Machine-learning estimates, not calculations

diamond-cubic Ge (space group Fd-3m), H on Ge's site next to interstitial Fe
functional: ML-HSE06
complex binding energy for H_Ge (q = -3) + Fe_i (q = +1) + h⁺ → (H_Ge-Fe_i) (q = -1) (isolated defects minus complex): 1.48 eV

α-quartz silica, selenium–chromium defect pair (Se_O–Cr_i)
functional: ML-estimated HSE06
remark: shallow levels aren't counted
acceptor level (0/−) above E_v: 7.02 eV

HZO (space group Pc, #7), interstitial manganese diffusion, ordered ferroelectric, doubly positive
functional: ML-estimated HSE06
migration barrier: 2.49 eV

C (space group Fd-3m), Se on C's site next to interstitial C
functional: surrogate HSE06
complex binding energy for Se_C (q = 0) + C_i (q = -1) → (Se_C-C_i) (q = -1) (isolated defects minus complex): 4.78 eV